formula  symmetry  functional  remark  result
Pt (001) bonded to Sb2O3 (100)  -  ML-r2SCAN+rVV10 with HSE06 band edges  -  electron barrier 1.8 eV
LaCo2VO6  R3  ML-r2SCAN+U  without LO-TO splitting  highest zone-center phonon 718 cm⁻¹
La8Ru2Pt6Br3O21  P1  ML-r2SCAN+U  -  predicted band gap 0.4 eV
TmVO3  Pnma  ML-r2SCAN+U  -  hole mass 6 m_e